Rb$_{2}$Ba$_{6}$Si$_{4}$O$_{15}$ in P2/c, oxygen self-interstitial by ML-r2SCAN with HSE06 band edges (remark: further charges may be stable) => (+1/0) donor level above the valence band 0.72 eV
HoRuB$_{4}$(110) surface in Pbam by ML-r2SCAN+rVV10 => E$_{vac}$ − E$_{F}$ 4.08 eV
amorphous Sb13Si11Te76 by ML-r2SCAN with HSE06's shift (remark: a learned potential made the glass; this method failed a lab check) => estimated Tauc-plot optical bandgap 0.72 eV
Y(CN$_{2}$)F in Cmcm, missing nitrogen atom by ML-DD-RSH-CAM (remark: further charges may be stable) => (+1/0) donor level above the valence band 4.55 eV
β-In$_{0.5}$Ga$_{1.5}$O$_{3}$–β-Al$_{0.5}$In$_{0.5}$GaO$_{3}$ heterointerface on β-Al$_{0.75}$Ga$_{1.25}$O$_{3}$($\bar{2}$01) by an ML model of a dielectric-dependent hybrid+SOC (remark: this method failed a lab check) => conduction band step from β-In$_{0.5}$Ga$_{1.5}$O$_{3}$ to β-Al$_{0.5}$In$_{0.5}$GaO$_{3}$ 0.27 eV
AlN(10$\bar{1}$0) contacted by Mg$_{2}$Er by ML-r2SCAN with HSE06 band edges (remark: this method failed a lab check; 4f levels left out) => Schottky barrier height for electrons 2.46 eV
V(110) on PbWO4(101) (scheelite structure) by ML-r2SCAN+rVV10 with HSE06 band edges => Schottky barrier height for electrons 1.17 eV
phosphorus pentoxide(201) surface in C2/m by an ML model of the study of adsorption in HSE06+D4 (starting from r2SCAN's structures) => H adsorption energy (HSE06+D4) 1.04 eV
C$_{7}$H$_{9}$BrCoAl in C2/c by ML-r2SCAN+rVV10 => conduction-band effective mass 7.3 m_e
zirconium in P6$_{3}$/mmc, Pd in dilute solid solution by ML-r2SCAN => heat of solution ΔH$_{sol}$ from the pure element -0.47 eV
Cu$_{2}$CdSn$_{3}$S$_{8}$ in R$\bar{3}$m by ML-r2SCAN (remark: without LO-TO splitting) => highest optical phonon frequency at Γ 352 cm^-1
SiGe(001) contacted by Nb$_{2}$Se by ML-r2SCAN with HSE06 band edges (remark: this method failed a lab check) => Schottky barrier height for electrons 0.67 eV
I-42d CuBSe2(110) on Fd-3m Si(100) by ML-r2SCAN+rVV10 with HSE06 band edges => valence band step from Si to CuBSe$_{2}$ -0.31 eV
SrMgAg$_{4}$Sn$_{2}$Se$_{8}$ in I222, missing silver atom by ML-HSE06 (remark: further charges may be stable) => (0/−1) acceptor level above the valence band 0.03 eV
Rb$_{3}$Na$_{3}$MnBr$_{8}$ in R$\bar{3}$m by ML-r2SCAN+U+rVV10 => m$_{h}$ 5.9 m_e
LaInO3/BaSnO3 on BaTiO3(001) by an ML model of a dielectric-dependent hybrid+SOC (remark: this method failed a lab check) => conduction band step from LaInO$_{3}$ to BaSnO$_{3}$ -2.22 eV
Ru(0001) coating on orthorhombic perovskite-structured LaScO$_{3}$(010) by ML-r2SCAN+rVV10 with HSE06 band edges => Schottky barrier height for electrons 3.04 eV
TiNb$_{2}$B$_{2}$(100) surface in P4/mbm by ML-r2SCAN => E$_{vac}$ − E$_{F}$ 3.75 eV
ZnSiBiSb in R3m by ML-PBEsol => modulus of rigidity (G) 18.9 GPa
Lu3Si5 on β-Ga2O3(010) by ML-r2SCAN => specific interfacial energy -2.00 J/m²
Si$_{17.7}$Mg$_{10.4}$La$_{10.4}$O$_{61.5}$ glass by an ML model of a learned potential => mass density ρ$_{m}$ 3.84 g/cm^3
Nb2Pt3 in Immm by ML-r2SCAN => estimated E$_{gap}$ 0.00 eV
InAs$_{0.25}$P$_{0.75}$–AlAs heterointerface on GaP(001) by ML-HSE06+SOC (remark: this method failed a lab check) => valence band step from AlAs to InAs$_{0.25}$P$_{0.75}$ 0.46 eV
I4/mcm CuAl2(110) on Pnma BaCu2Se2(001) by ML-r2SCAN+rVV10 (remark: this method failed a lab check) => W$_{sep}$ 1.83 J/m²
PAsS$_{3}$ in P2$_{1}$/m, manganese at the arsenic position by an ML model of the study of a defect (r2SCAN+rVV10, against HSE06's band edges) (remark: further charges may be stable) => formation energy of the defect with the Fermi level at mid-gap, under growth conditions that favour it 0.60 eV
InAs(001) contacted by ScPt by ML-r2SCAN => specific interfacial energy 0.29 J/m²
NaMnBO$_{3}$ in P$\bar{6}$, calculated at 300 K by ML-r2SCAN+U => k$_{L}$ (no isotope scattering) 3.8 W/(m K)
SrSc$_{3}$FeCo$_{3}$Si$_{9}$ in P3m1 by ML-r2SCAN => estimated E$_{gap}$ 0.00 eV
ordered K$_{0.5}$Na$_{1.5}$Te in C2/m by ML-r2SCAN => bulk modulus B 16.8 GPa
H-terminated diamond(001) contacted by Mo$_{3}$Ge by ML-r2SCAN with HSE06 band edges (remark: this method failed a lab check) => Schottky barrier height for electrons 4.91 eV
ZnNi$_{6}$Li$_{5}$ in Cmmm, Li–Zn antisite pair, charge: 0 by ML-r2SCAN => defect formation energy E$_{form}$ of a closely spaced antisite pair -0.05 eV
LaHfF$_{7}$ in P1 by ML-r2SCAN => ε(0) 8.2